Fe1 Ru3 in Pmmn, (001) slab by ML-RPBE -> adsorption energy of H by RPBE -0.47 eV
Co1 Ga1 O6 Sr3 in R-3c, at 300 K by ML-r2SCAN+U -> isotopically pure lattice thermal conductivity 6.5 W/(m K)
P42/mnm SnO2(100) covered by Fm-3m ThSe(100) by ML-r2SCAN+rVV10 with HSE06 band edges (remark: this method failed a lab check) -> electron barrier -0.63 eV
monolayer PdSe2 on a PdBi2 electrode by ML-r2SCAN+rVV10 with HSE06 band edges (remark: this method failed a lab check) -> electron barrier 0.62 eV
Ga2 Mg1 O6 Ti1 in R-3 by ML-r2SCAN -> bulk modulus 182 GPa
La6(OH)2As5 in R-3m by ML-r2SCAN -> resistivity at 300 K 103 μΩ cm
crystalline Be3ZrN4/Al2O3 stack by ML-r2SCAN (remark: a learned potential made the glass; this method failed a lab check) -> effective work function 3.86 eV
NaCaAu4 in I4/mmm by ML-r2SCAN -> bulk modulus 69 GPa
As1 O1 S1 in P4/nmm by ML-r2SCAN -> hole mass 0.80 m_e
Ca2 Mg1 O6 in Amm2 by ML-r2SCAN -> static dielectric constant 10.0
Bi-doped Pd at 800 K by ML-r2SCAN -> free energy of segregation to grain boundaries -0.38 eV
monoclinic LaPO4, V(O) by ML-r2SCAN with HSE06 band edges (remark: further charges may be stable) -> transition level above valence band (+1/0) 3.02 eV
interface of In0.375Al0.625As0.375Sb0.625 with GaSb, coherently strained to (110)-oriented InAs by ML-HSE06 + SOC (remark: this method failed a lab check) -> electron barrier from the first layer into the second -0.13 eV
bilayer HgI2O6 by ML-r2SCAN+rVV10 (remark: this method failed a lab check) -> work of separation 0.778 J/m²
Ni1 Zn5 Zr6 in Immm by ML-r2SCAN, quasi-harmonic to first order -> mean linear thermal expansion at 300 K by r2SCAN 10.2 10⁻⁶/K
F1 La1 Mg1 O4 Si1 in C2/c by ML-r2SCAN+rVV10 -> electron effective mass 3.4 m_e
Ca3 Co2 O6 in I4/mmm, (114) slab, from the bulk band edges by ML-r2SCAN+U -> ionization potential 4.59 eV
crystalline TaWN2/ZrO2 stack by ML-r2SCAN (remark: a learned potential made the glass; this method failed a lab check) -> effective work function 4.40 eV
La1 Li1 Si1 in P4/nmm, (001) slab by an ML model of the study of adsorption in HSE06+D4 (starting from r2SCAN's structures) -> adsorption energy of H by HSE06+D4 -0.08 eV
Al4 Cu15 Ge1 in P4/mmm by ML-r2SCAN -> formation energy -0.14 eV/atom
amorphous silicon aluminum titanium oxide (Al/(Si+Al+Ti) = 0.33, Ti/(Si+Al+Ti) = 0.12) by ML-r2SCAN (remark: a learned potential made the glass) -> predicted gap with tail states 3.13 eV
Rb2KLiS2 in Ibam by ML-r2SCAN+rVV10 -> electron effective mass 0.35 m_e
MoO3 in P-1 by ML-HSE06 -> electronic permittivity 4.85
Al3 Ba3 Nb1 O14 Si2 in P321, V(Al)⁰, Al-rich by ML-r2SCAN -> formation energy 12.55 eV
monolayer MoSSe (S side down) on a ZrC(100) electrode by ML-r2SCAN+rVV10 with HSE06 band edges (remark: this method failed a lab check) -> electron barrier 0.13 eV
monolayer PbI2 on Zn(0001) by ML-r2SCAN+rVV10 with HSE06 band edges (remark: this method failed a lab check) -> electron barrier -0.02 eV
LiMnV8GeO22 in P3, (11-20) surface by ML-r2SCAN+U -> ionization potential 6.50 eV
Al1 Ga1 S2 Se1 in Cc, Sn(Ga) by ML-DD-RSH-CAM (remark: further charges may be stable) -> transition level above valence band (+1/0) 2.28 eV
amorphous Te-Se-Ge (21 at.% Se and 6 at.% Ge, balance Te) by ML-r2SCAN+rVV10 (remark: a learned potential made the glass) -> Young's modulus 18.0 GPa
Al3 H17 K3 Ni1 Rb3 in R3 by ML-r2SCAN -> formation energy -0.28 eV/atom
Li2 Na1 O4 P1 in Pmn21 by ML-r2SCAN -> formation energy -2.51 eV/atom
Na3 O8 Ti1 V3 in C2/m, temperature: 300 by ML-r2SCAN -> mean lattice thermal conductivity with one isotope of each element at 300 K by the Boltzmann equation in r2SCAN 7.5 W/(m K)